# Learned estimates of DFT results (not simulated directly)

crystal & space group & case & method & remark & deepest defect level measured from the nearest band edge [eV] \\
\hline
C & R-3m & B on C's site & ML-r2SCAN+rVV10, against HSE06's band edges & - & 0.216 \\
Cd$_2$ZnS$_3$ & Imm2 & Li replacing Zn (LiZn) & ML-r2SCAN, against HSE06's band edges & - & 0.352 \\
gallium(III) oxide & C2/m & Co replacing Ga (CoGa) & ML-r2SCAN, against HSE06's band edges & - & 1.52 \\
gamma-manganese tetraphosphide & - & K replacing Mn (KMn) & ML-r2SCAN, against HSE06's band edges & - & 0.62 \\
MgMoO4 & P2/c & interstitial S & ML-r2SCAN, against HSE06's band edges & - & 1.67 \\
Rb$_3$Na$_2$In$_4$I$_9$ & Immm & Rh interstitial defect (Rh$_{i}$) & ML-r2SCAN+rVV10, against HSE06's band edges & - & 0.79 \\
BaNd2PdO5 & P4/mbm & Ca on Nd's site & ML-r2SCAN+rVV10, against HSE06's band edges & 4f levels left out & 0.64 \\
Ac11Nb3O24 & P1 & Sr on Ac's site & ML-r2SCAN, against HSE06's band edges & - & 0.97 \\
As$_2$S$_{15}$ & C2/c & Ge replacing S (GeS) & ML-r2SCAN+rVV10, against HSE06's band edges & - & 1.01 \\
ZnIn$_2$MnO$_6$ & R3 & Mg replacing Mn (MgMn) & ML-r2SCAN, against HSE06's band edges & - & 1.20 \\
ZrSi$_2$O$_6$ & C2/c & S interstitial defect (S$_{i}$) & ML-r2SCAN, against HSE06's band edges & - & 3.25 \\
Be2GeSiAs4 & I-4 & interstitial H & ML-r2SCAN, against HSE06's band edges & - & 0.450 \\
ordered Ga$_{0.75}$Al$_{0.25}$P & I$\bar{4}$2m & Be replacing Al (BeAl) & ML-r2SCAN, against HSE06's band edges & - & 0.176 \\
ordered CdTe$_{0.75}$Se$_{0.25}$ & Pmm2 & Sn replacing Te (SnTe) & ML-r2SCAN+rVV10, against HSE06's band edges & - & 0.59 \\
hafnia & P2$_1$/c & La replacing Hf (LaHf) & ML-r2SCAN, against HSE06's band edges & - & 0.86 \\
SiOS & P21/c & Bi on Si's site & ML-r2SCAN+rVV10, against HSE06's band edges & - & 2.16 \\
yttrium scandate & Ibca & interstitial Sc (Sc$_{i}$) & ML-r2SCAN, against HSE06's band edges & - & 1.88 \\
silver(I) bromide & P6$_3$mc & H interstitial defect (H$_{i}$) & ML-r2SCAN+rVV10, against HSE06's band edges & - & 0.85 \\
DyTiSbO$_6$ & P312 & Ga replacing Ti (GaTi) & ML-r2SCAN, against HSE06's band edges & 4f levels left out & 1.05 \\
ordered In$_{0.25}$Al$_{0.75}$Sb & P$\bar{4}$3m & Ti replacing In (TiIn) & ML-r2SCAN+rVV10, against HSE06's band edges & - & 0.51 \\
CuBe2AlS4 & Pmn21 & V on Cu's site & ML-r2SCAN, against HSE06's band edges & - & 1.45 \\
Bi4SiSe7 & P-3m1 & interstitial H & ML-r2SCAN+rVV10, against HSE06's band edges & - & 0.141 \\
CuHgBeAlTe$_4$ & I$\bar{4}$ & F interstitial defect (F$_{i}$) & ML-r2SCAN, against HSE06's band edges & - & 0.393 \\
MgTiO3 & P21/c & interstitial O & ML-r2SCAN, against HSE06's band edges & - & 2.17 \\
Zn$_3$Te$_2$S & I$\bar{4}$m2 & H interstitial defect (H$_{i}$) & ML-r2SCAN, against HSE06's band edges & - & 0.91 \\
In$_2$AlP$_3$ & I$\bar{4}$m2 & Ag replacing Al (AgAl) & ML-r2SCAN, against HSE06's band edges & - & 0.90 \\
lanthanum vanadate & I4$_1$/amd & Si replacing vanadium (Si$_{V}$) & ML-r2SCAN, against HSE06's band edges & - & 1.37 \\
magnesium silicide & Fm$\bar{3}$m & Li interstitial defect (Li$_{i}$) & ML-r2SCAN, against HSE06's band edges & - & 0.067 \\
zircon (ZrSiO$_4$) & - & B interstitial defect (B$_{i}$) & ML-r2SCAN, against HSE06's band edges & - & 2.23 \\
ordered ZnSe$_{0.75}$S$_{0.25}$ & R3m & Na interstitial defect (Na$_{i}$) & ML-r2SCAN, against HSE06's band edges & - & 0.208 \\